| Compound | Theory | Remark | ΔVt [V] |
|---|---|---|---|
| amorphous SiO2/HfO2 with an oxide layer of 50% Mg and 50% Lu | ML-DFT (r2SCAN) | a learned potential made the glass; this method failed a lab check; the HfO2 is largely crystalline | -0.283 |